SrCo3C (Pm-3m), (110) surface by ML-r2SCAN meta-GGA => surface energy 1.3 J/m^2
SeSi (1 1 0) (C2/c) by ML-r2SCAN meta-GGA => surface energy 0.1 J/m^2
FWO3 (Pm-3m), (111) surface by ML-r2SCAN meta-GGA => surface energy 0.4 J/m^2
Au3BiSr2 (1 1 1) (Fmmm) by ML-r2SCAN meta-GGA => surface energy 0.6 J/m^2